Surrogate-model predictions

{"compound": "KLaO₂(0001) with a Pd₂Si(0001) overlayer", "method": "ML-estimated r2SCAN+rVV10", "remark": "this method failed a lab check: work of separation", "work of separation W_sep [J/m²]": 0.53}